Machine-learning estimates for known or invented materials (not first-principles results).

| Formula | Symmetry | Case | Theory | Formation energy of a close antisite pair [eV] |
|---|---|---|---|---|
| CaCoSn | P4/nmm | Co/Sn site exchange, charge: 0 | ML-r2SCAN+rVV10 | 2.2 |
| MgCu2V4O12 | P4/nbm | Cu and Mg on each other's sites, charge: 0 | ML-r²SCAN | 0.5 |
| SnS | Fm-3m | S and Sn on each other's sites, charge: 0 | ML-r2SCAN+rVV10 | 2.4 |
| Fe7Co | Immm | Co/Fe site exchange, charge: 0 | ML-r²SCAN | -0.1 |
| TiTaW6 | P4/mmm | W and Ta on each other's sites, charge: 0 | ML-r²SCAN | -0.1 |
| Hf4FeIr3 | I4/mmm | Fe/Ir site exchange, charge: 0 | ML-r²SCAN | -0.1 |
| Ti2IrZn5 | Pbam | Ir and Zn on each other's sites, charge: 0 | ML-r²SCAN | 0.5 |
| Ra3Bi2Se6 | R-3m | Bi/Ra site exchange, charge: 0 | ML-r2SCAN+rVV10 | 1.0 |
| Y2PtAs3 | P6/mmm | Pt/As site exchange, charge: 0 | ML-r²SCAN | 1.3 |
| PrMg2Ir9 | P4/mmm | Mg and Pr on each other's sites, charge: 0 | ML-r²SCAN | -0.5 |
| Hf3CoAl3Si2 | P-62m | Hf and Si on each other's sites, charge: 0 | ML-r²SCAN | 3.7 |
| Sr2YRh4Sn3 | P-4m2 | Y/Rh site exchange, charge: 0 | ML-r²SCAN | 2.3 |